# Learned estimates of DFT results (not simulated directly)

- cubic cesium rubidium scandium chloride Cs2RbScCl6 [Fm-3m]: ML-r2SCAN+rVV10 shear modulus G 9.3 GPa
- monoclinic Mg3Hg3Te4S2 [P2_1/m]: ML-r2SCAN and r2SCAN+rVV10 low-frequency dielectric constant 14.4
- trigonal Hf3Mn2Ni6Ru4 intermetallic [P3m1], (10-10) surface plane: ML-r2SCAN meta-GGA surface formation energy 2.40 J m-2
- Fd-3m LaPt2(100) on P63/mmc MoSe2(0001): ML-r2SCAN+rVV10 with HSE06 band edges (remark: this method failed a lab check) Schottky barrier Φn 0.50 eV
- Zr(0001)/C-terminated tungsten carbide-type MoC(0001): ML-r2SCAN+rVV10 (remark: this method failed a lab check) interface separation energy 6.57 J m-2
- orthorhombic barium manganese silicide BaMnSi [Pnma]: ML-r2SCAN meta-GGA electron effective mass 0.71 mₑ
- rhombohedral Sb [R-3m], Si as a dilute alloying solute: ML-r2SCAN+rVV10 heat of solution with respect to the pure elemental solute 0.69 eV
- NiPNO5 [Pmn21]: ML-r2SCAN, quasi-harmonic to first order αV/3 at 300 K (r2SCAN) 10.5 ppm/°C
- ErCuS2 [Pnma], Ag on Er's site: ML-DD-RSH-CAM (remark: further charges may be stable; 4f levels left out) (0/−) charge transition level above the VBM 0.53 eV
- (100)-oriented tetragonal Sr3FeSbO7 surface [I4mm]: ML-r2SCAN+U IP 4.36 eV
- amorphous Si52Sr31Y17 oxynitride with 27% N: ML-r2SCAN meta-GGA (remark: a learned potential made the glass) estimated gap with tail states 3.33 eV
- amorphous Hf–Ti–Zr–O (27 at.% Hf, 4.3 at.% Ti, 2 at.% Zr and 66.7 at.% O): ML-r2SCAN+rVV10 (remark: a learned potential made the glass) elastic modulus (E) 147 GPa
- Al0.3125Ga0.6875As0.75P0.25/Al0.4375Ga0.5625As on Si0.25Ge0.75(001): ML-HSE06 + SOC (remark: this method failed a lab check) valence-band offset (Al0.3125Ga0.6875As0.75P0.25 minus Al0.4375Ga0.5625As) -0.03 eV
- Sc6Ru5Zn [Immm], (001) surface: ML-RPBE DFT-RPBE adsorption energy E_ads of O -2.13 eV
- KNbO3/PbSnO3, (001) orientation, at the in-plane lattice constant of KTaO3: an ML model of a dielectric-dependent hybrid + SOC (remark: this method failed a lab check) conduction-band offset (PbSnO3 minus KNbO3) 0.67 eV
- orthorhombic SnZrTeO6 [P2_12_12], Zr vacancy: ML-r2SCAN+rVV10 with HSE06 band edges (remark: further charges may be stable) (+/0) charge transition level above the VBM 0.86 eV
- amorphous Y–La–O (36.8 at.% Y, 3.2 at.% La and 60 at.% O): ML-r2SCAN+rVV10 (remark: a learned potential made the glass) density 5.18 g/cm^3
- MgIn2S4 [Fd-3m], Al on Mg's site: ML-HSE06 hybrid DFT (remark: further charges may be stable) (+/0) charge transition level above the VBM 2.75 eV
- Zn2Ga2S5 [R3m], (01-15) surface: ML-r2SCAN+rVV10 surface formation energy 0.49 J m-2
- monoclinic Bi3Pd14Au intermetallic [Cm], (010) surface plane: ML-r2SCAN meta-GGA surface formation energy 1.27 J m-2
- monoclinic gadolinium iridium oxide Gd2IrO7 [P2_1/c]: ML-r2SCAN+rVV10 formation energy -2.21 eV/atom
- Mg3(OH)2F4 [Pnnm], Be on O's site: ML-HSE06 hybrid DFT (remark: further charges may be stable) (0/−) charge transition level above the VBM 6.06 eV
- monoclinic Hg2SBrCl [C2/m], H in an interstitial position: an ML model of the study of a defect (r2SCAN+rVV10, against HSE06's band edges) (remark: further charges may be stable) E_form (mid-gap Fermi level, growth conditions favoring the defect) 0.74 eV
- orthorhombic YTa2Al8V2N13 [Pmmn]: ML-r2SCAN meta-GGA electron effective mass 0.87 mₑ
- Pb3SnAu4 [Pm-3m], neutral Au vacancy, Au-rich: ML-r2SCAN+rVV10 energy of formation 0.26 eV
- amorphous Si52As18S21Te9: ML-r2SCAN+rVV10 (remark: a learned potential made the glass) elastic modulus (E) 45.1 GPa
- tetragonal BaPdPtIn2 intermetallic [P4/nmm]: ML-r2SCAN meta-GGA incompressibility 77 GPa
- monolayer ZrS3 on a TiSe2 electrode: ML-r2SCAN+rVV10 with HSE06 band edges (remark: this method failed a lab check) Schottky barrier Φn 0.77 eV
- tetragonal InSbS4 [I-4], Sb interstitial: ML-r2SCAN+rVV10 with HSE06 band edges (remark: further charges may be stable) (0/−) charge transition level above the VBM 1.71 eV
- (001)-oriented tetragonal Fe4SiS3 surface [I4/mmm]: ML-r2SCAN meta-GGA surface formation energy 0.14 J m-2
- KIrSe2 [R-3m]: ML-r2SCAN meta-GGA estimated band gap 1.27 eV
- PbBi2S4 in bilayer form: ML-r2SCAN+rVV10 (remark: this method failed a lab check) separation energy per unit area 0.280 J m-2